Estimated by a model fitted to DFT

surrogate r²SCAN+rVV10 gives the monoclinic Ga2O3(100)/cubic CuI(100) interface a work of separation of 0.4 J/m². surrogate r²SCAN+rVV10 gives the orthorhombic W2C(010)/α-Al(110) interface a work of separation of 4.1 J/m². surrogate r²SCAN+rVV10 gives the ilmenite-type CaSnO3(0001)/orthorhombic OsAs2(010) interface a work of separation of 0.5 J/m². surrogate r²SCAN+rVV10 gives La(111) on TiAl-ended Ti3AlC(111) (antiperovskite structure) (remark: this method has passed no lab check, and failed one on pairs that react) a work of separation of 2.5 J/m². surrogate r²SCAN+rVV10 gives R-3 Mo3Te4(10-11) on Pm-3n V3Sb(100) a work of separation of 2.2 J/m². surrogate r²SCAN+rVV10 gives the CaCu5-type ThIr5(10-10)/hexagonal Ho(10-11) interface a work of separation of 4.5 J/m². surrogate r²SCAN+rVV10 predicts that the C15 YRh2(111)/cubic ZrRh3(111) interface has a work of separation of 4 J/m². surrogate r²SCAN+rVV10 predicts that the tetragonal CuAu(001)/rhombohedral RbDyS2(10-11) interface (remark: this method failed a lab check: work of separation) has a work of separation of 1.2 J/m². surrogate r²SCAN+rVV10 predicts that the α-CdP2(010)/orthorhombic SrCaSn(100) interface has a work of separation of 1.7 J/m². surrogate r²SCAN+rVV10 gives the cubic SrMg(100)/rhombohedral MoS2(0001) interface (remark: this method failed a lab check: work of separation) a work of separation of 1.2 J/m². surrogate r²SCAN+rVV10 predicts that the β-Mg2Si(110)/orthorhombic Ag2GeS3(110) interface has a work of separation of 1.3 J/m². surrogate r²SCAN+rVV10 predicts that the cubic LaSb(100)/half-Heusler YNiSb(110) interface (remark: this method failed a lab check: work of separation) has a work of separation of 1.3 J/m².